Surrogate-model predictions (not simulated directly):

rhombohedral yttrium scandium molybdenum nitride YScMo2N6 (space group R3) was studied in ML-r²SCAN, where its specific isochoric heat capacity c_v at T = 298 K equals 0.449 J/(g K).
triclinic nickel iron oxide Ni6FeO7 (space group P-1) was studied in ML-r2SCAN+U, where its specific isochoric heat capacity c_v at T = 298 K equals 0.542 J/(g K).
Within ML-r²SCAN, Pd2As2O7 (space group C2/c) is found to have a specific isochoric heat capacity c_v at T = 298 K of 0.418 J/(g K).
monoclinic Ag2In2Te3S (space group C2) was studied in ML-r2SCAN+rVV10, where its specific isochoric heat capacity c_v at T = 298 K equals 0.222 J/(g K).
Hg3BeS4 (space group Pmn21) was studied in ML-r²SCAN, where its specific isochoric heat capacity c_v at T = 298 K equals 0.240 J/(g K).
NaNiLa2(CO3)4F (space group P4/nmm) was studied in ML-r2SCAN+U, where its specific isochoric heat capacity c_v at T = 298 K equals 0.550 J/(g K).
tetragonal ScHfSbO6 (space group P42nm) was studied in ML-r²SCAN, where its specific isochoric heat capacity c_v at T = 298 K equals 0.377 J/(g K).
monoclinic Ba15SrSc4Ag3P17 (space group C2/m) was studied in ML-r²SCAN, where its specific isochoric heat capacity c_v at T = 298 K equals 0.298 J/(g K).
Within ML-r²SCAN, Fe9Ru3Au2 (space group P63/mcm) is found to have a specific isochoric heat capacity c_v at T = 298 K of 0.270 J/(g K).
tetragonal thallium gold fluoride TlAuF4 (space group I4/mcm) was studied in ML-r²SCAN, where its specific isochoric heat capacity c_v at T = 298 K equals 0.275 J/(g K).
Within ML-r²SCAN, LiInAs2O7 (space group C2) is found to have a specific isochoric heat capacity c_v at T = 298 K of 0.521 J/(g K).
Within ML-r²SCAN, orthorhombic potassium lithium oxide KLiO (space group Pnma) is found to have a specific isochoric heat capacity c_v at T = 298 K of 0.96 J/(g K).